Within ML-r²SCAN, the (102) face of tetragonal Ta2W2As (tantalum tungsten arsenide) in No. 99 is found to have a surface energy of 2.38 J/m².